Ti₀.₅₈Y₀.₂₅Ge₀.₁₇O₁.₈₇₅ glass
functional: ML-DFT-r2SCAN
remark: a learned potential made the glass
per-atom formation energy: -2.96 eV per atom